Rough figures, taken from calculations and perturbed at random

Task: estimate the approximate HSE06 hybrid DFT result for Sr on Hf's site in HfO2 (Pca21) (remark: the host may rearrange around Sr_Hf(+1)).
Answer: transition level ε(+1/0) measured from the VBM 0.78 eV